# Surrogate-model predictions for known or invented materials

Calculations on a-Si₂₁.₈Al₁₃.₆Y₂.₃Ti₁.₂O₄₄N₁₇.₁ with ML-HSE06 hybrid DFT (remark: a learned potential made the glass) yield a predicted band gap Eg including band-tail states of 3.9 eV.
With ML-r2SCAN+rVV10, we obtain for a R3̄m LiPb (112̄0)/Pnma LaRhO₃ (110) stack (remark: this method failed a lab check) an interfacial work of separation of 2.3 J/m2.
Calculations on V_O in BaLa₄Si₃O₁₃ (P3̄, trigonal) with ML-DD-RSH-CAM (remark: further charges may be stable) yield a (-1/0) level relative to the valence band maximum of 7.2 eV.
Calculations on Y₂SiPdRh (C2/m, monoclinic) with ML-r2SCAN meta-GGA yield a predicted band gap of 0.0 eV.